| crystal | space group | system | theory | remark | result |
|---|---|---|---|---|---|
| Ba3Sr3Ga3B3Ir2O18 | I4/mmm | - | ML-r2SCAN+U | - | effective mass of electrons 0.55 m_e |
| PdPtSi | P-62m | - | ML-DFT (PBEsol) | - | electrical resistivity at 300 K 21.2 μΩ·cm |
| Pt2ZrGe | Cmcm | (0 2 1)-oriented surface | ML-r2SCAN meta-GGA | - | surface energy per unit area 1.68 J/m² |
| VWPd4 | P4/mmm | - | ML-r2SCAN meta-GGA | - | modulus of elasticity in shear 84 GPa |
| LaAl3C3 | P6_3/mmc | lanthanum vacancy defect | ML-HSE06 hybrid DFT | further charges may be stable | transition level ε(0/-) measured from the VBM 0.02 eV |
| glassy W82Cu18 (at.%) | - | - | ML-r2SCAN meta-GGA | a learned potential made the glass; the modulus is about 15% above a fully relaxed glass's | tensile modulus 203 GPa |
| iridium | Fm-3m | dilute Si dopant | ML-r2SCAN meta-GGA | - | heat of solution ΔH_sol from the pure element -0.43 eV |
| Ag3SnF7 | Cm | - | ML-r2SCAN meta-GGA | without LO-TO splitting | highest phonon wavenumber at q = 0 (without LO–TO splitting) 553 cm^-1 |
| Ni3ZrO5 | P2_1/c | - | ML-r2SCAN+U | - | hole effective mass 3.4 m_e |
| AgZn3GaS5 | P1 | silicon substituting for gallium, growth conditions most conducive to defect formation | ML-r2SCAN with HSE06 band edges | further charges may be stable | defect formation energy with E_F halfway between the VBM and CBM 0.42 eV |
| crystalline ScTi on amorphous Al2O3 with 4.5 O/nm² between them | - | - | ML-r2SCAN meta-GGA | a learned potential made the glass; this method failed a lab check | EWF 3.27 eV |
| TaN-terminated Ta2N(11−21) covered by Rh(001) | - | - | ML-r2SCAN+rVV10 | this method failed a lab check | ideal work of separation 5.32 J/m² |